According to ML-r²SCAN, Ga5Ru2Sn5 (C2/m, No. 12) has a Drude plasma energy ħΩ_p of 3.32 eV.
At the ML-r2SCAN+rVV10 level, Bi2Y (Pnma, No. 62) shows a Drude plasma energy ħΩ_p of 3.18 eV.
According to ML-r²SCAN, Pt2Zr (I41/amd, No. 141) has a Drude plasma energy ħΩ_p of 3.89 eV.
According to ML-r²SCAN, CoPt6Ge (Fmmm) has a Drude plasma energy ħΩ_p of 3.96 eV.
At the ML-r²SCAN level, Sc3NbIn8 (R3m) shows a Drude plasma energy ħΩ_p of 2.55 eV.
According to ML-r²SCAN, InSr4Ge3 (R3m, No. 160) has a Drude plasma energy ħΩ_p of 1.78 eV.
At the ML-r²SCAN level, AgCu2Mg (Pmmn, No. 59) shows a Drude plasma energy ħΩ_p of 7.87 eV.
According to ML-r²SCAN, V6RuPd (Pm-3) has a Drude plasma energy ħΩ_p of 3.29 eV.
According to ML-r²SCAN, Pd3BaSi (P4/nmm, No. 129) has a Drude plasma energy ħΩ_p of 3.25 eV.
According to ML-r²SCAN, Cu4Ga2Eu5Ge5 (C2/m, No. 12) has a Drude plasma energy ħΩ_p of 2.24 eV.
According to ML-r2SCAN+rVV10, TiAg3Te4 (P-43m, No. 215) has a Drude plasma energy ħΩ_p of 2.11 eV.
At the ML-r²SCAN level, Er3Pd20P6 (Fm-3m) shows a Drude plasma energy ħΩ_p of 2.72 eV.